Surrogate-model predictions

* rutile GeO2 (P42/mnm), B_Ge-La_Ge pair: estimated HSE06 fixed-charge binding energy (q = -1) 1.26 eV